Source of all values: a machine-learned model estimating the named method's output, not calculations or measurements. Some random noise has been added.

Modelling the Sb-Ag pair (Sb(S)–Ag(i)) in 2H-tungsten disulphide with ML-predicted HSE06, one finds that the binding energy (positive means attraction) for neutral pair from neutral constituents is 0.4 eV.
The ML-predicted HSE06 value of the binding energy (positive if they attract) (between neutral defects) for a nearest-neighbor Ta(i)–Ta(i) pair in Ge is 1.7 eV.
Next is C on O's site next to interstitial Cr in Cu2O (Pn-3m), where ML-predicted HSE06 puts the complex binding energy (neutral pair from neutral constituents, > 0 is attractive) at about 3.0 eV.
If ML-predicted r2SCAN+rVV10 is used for NbB(111) (CrB type) coated with Zn(0001), with an amount of sulfur equivalent to 0.71 ML at the boundary (remark: this method has passed no lab check, and failed one on pairs that react), the resulting work of separation (relaxed, with the impurity staying on whichever surface gives the lower energy) is 0.89 J m⁻².
